Estimated by a model fitted to DFT

| formula | functional | remark | interfacial work of separation [J m⁻²] |
|---|---|---|---|
| Fm-3m ThP(100) on Fm-3m MgO(100) | surrogate r2SCAN+rVV10 | this method failed a lab check: work of separation | 0.64 |